Calculated results with some random noise added

Task: estimate the approximate hybrid DFT (HSE06) result for the (Ca$_{\mathrm{Hf}}$–W$_{\mathrm{Hf}}$) defect complex in baddeleyite-type hafnium oxide (remark: the host may rearrange around Ca_Hf–W_Hf(+2)).
Answer: (2+/0) charge transition level above the VBM 0.09 eV